A fitted model's guesses for real and hypothetical materials:

Calculations on a (101)-oriented surface of Y$_2$HfP$_3$ [I4/mmm] with ML-r2SCAN+rVV10 yield a surface formation energy of 1.61 J/m2.

With ML-DFT (r2SCAN), we obtain for a (101)-oriented surface of YScGe [P4/nmm] a surface formation energy of 1.35 J/m2.